Rough figures, taken from calculations and perturbed at random

approximate r2SCAN predicts that interstitial P in charge state +3 in ZnO in P63mc (wurtzite) (remark: In r2SCAN a form with the displaced host atom further from the guest, or the host further rearranged, lies up to 0.3 eV below the lowest compact form; At the lowest form or the saddle a carrier is only weakly bound, and spreads over much of the supercell) has a kinetic barrier to long-range diffusion (within the (0 0 1) plane) of 0.89 eV.